Estimates for ideal, clean interfaces

surrogate r2SCAN+rVV10 run on platinum(001)/TaN-terminated ε-TaN-type tantalum nitride (112̄1) stack (remark: this method has passed no lab check, and failed one on pairs that react) finished: reversible work per unit area to separate the interface into two free surfaces = 4.02 J m-2
surrogate r2SCAN+rVV10 run on Pm-3m BaNbO3(100) on Fm-3m LaH2(111) finished: work per unit area to separate the interface into two free surfaces = 1.46 J m-2